Learned estimates of DFT results:

When trigonal Y$_{11}$AlNiSb$_{2}$Se$_{7}$ (space group P3m1, No. 156) is calculated with ML-r2SCAN, the 450 nm reflectance is 28.4 %.
We ran ML-r2SCAN+U on monoclinic Fr$_{3}$Co$_{2}$F$_{9}$ (space group P2, No. 3) (at a temperature of 300 K) and found that its anharmonic phonon linewidth as a percentage of phonon frequency (weighted by heat capacity) is 5.82.